Machine-learning estimates, not calculations

formula & space group & case & functional & result \\
\hline
polar orthorhombic HfO2 & - & complex of a tungsten atom occupying a hafnium site and an extra, interstitial hydrogen atom & surrogate HSE06 & energy gain upon W_Hf(-3) + H_i(-1) → W_Hf–H_i(-4) 0.14 eV \\
wurtzite GaN & P63mc & 1NN complex of B on the Ga sublattice with substitutional Ti on the Ga site & ML-HSE06 & binding energy with pair and constituents neutral 0.15 eV \\
bulk 2H-MoS2 & - & 1NN complex of Be occupying one Mo site with the N_i defect & ML-predicted HSE06 & binding energy of the complex formed via Be_Mo(-1) + N_i(+1) → Be_Mo–N_i(0) 1.8 eV \\
HfZrO4 & Pc & Si_O substitutional defect directly beside a single Mg atom replacing Zr, an ordered alloy & ML-estimated HSE06 & binding energy (positive if they attract) (Mg_Zr(-2) + Si_O(0) → Mg_Zr–Si_O(-2)) 0.55 eV \\
bixbyite In2O3 & - & Be at an In site next to substitutional Nb on the In sublattice & ML-estimated HSE06 & equilibrium binding energy at the conduction band's bottom 1.03 eV \\